* Fe–Mo–Ca–Ga amorphous alloy (60 at.% Fe, 17 at.% Mo, 14 at.% Ca and 9 at.% Ga): ML-DFT-r2SCAN (remark: a learned potential made the glass) gravimetric density 6.49 g/cm3